Estimates for ideal, clean interfaces

cubic ZrIr₃(111)/tetragonal Hf₂Ge(112); surrogate r2SCAN+rVV10; work of separation 4.55 J/m²
rhombohedral nickel subsulfide (01-12)/cubic LaMg(100); surrogate r2SCAN+rVV10; work of separation 3.36 J/m²
trigonal SrMg₂As₂(0001)/rhombohedral nickel titanate (0001); surrogate r2SCAN+rVV10; work of separation 1.67 J/m²
iridium(001)/Ta-terminated ditantalum nitride (10−11) stack; surrogate r2SCAN+rVV10 (remark: this method has passed no lab check, and failed one on pairs that react); work of separation 6.15 J/m²
hexagonal Zr₅Ge₃(10-10)/C15 NdPt₂(110); surrogate r2SCAN+rVV10; work of separation 4.06 J/m²
tin selenide (010) (Cmcm)/orthorhombic bismuth indate (110); surrogate r2SCAN+rVV10; work of separation 0.48 J/m²
P4/mmm TaRu(111) on Cmcm ZrSi(111); surrogate r2SCAN+rVV10; work of separation 3.68 J/m²
platinum(001)/polar orthorhombic hafnia-structured zirconia(110) stack; surrogate r2SCAN+rVV10 (remark: this method failed a lab check: a work of adhesion's change between two substrates); work of separation 1.69 J/m²
cubic LuMg(110)/zircon-type hafnium silicate (101); surrogate r2SCAN+rVV10 (remark: this method failed a lab check: work of separation); work of separation 2.21 J/m²
cubic cobalt disilicide (111)/anti-ThCr2Si2-type La₂BiO₂(101); surrogate r2SCAN+rVV10; work of separation 1.49 J/m²
rhombohedral Bi₄Se₃(0001)/rhombohedral ZnPtF₆(01-12); surrogate r2SCAN+rVV10 (remark: this method failed a lab check: work of separation); work of separation 0.58 J/m²
orthorhombic FeAl₃Si₂(001)/A15 Nb₃Te(100); surrogate r2SCAN+rVV10; work of separation 3.49 J/m²
rhombohedral Pt₂Te₃(0001)/orthorhombic iridium monosilicide (011); surrogate r2SCAN+rVV10; work of separation 0.98 J/m²
cubic vanadium nitride (100)/orthorhombic germanium selenide (100); surrogate r2SCAN+rVV10 (remark: this method failed a lab check: work of separation); work of separation 0.88 J/m²
tetragonal NiSi₃P₄(100)/rock-salt potassium iodide (110); surrogate r2SCAN+rVV10; work of separation 0.28 J/m²
orthorhombic scandium monosilicide (010)/trigonal Hf₂N₂S(01-11); surrogate r2SCAN+rVV10 (remark: this method failed a lab check: work of separation); work of separation 1.24 J/m²